Calculated results with some random noise added

Within approximate HSE, a nearest-neighbor In(Hf)–Ta(Hf) pair in monoclinic HfO2 (P2_1/c) is found to have an E_bind for Fermi level at the conduction band minimum (positive = bound) of -0.36 eV.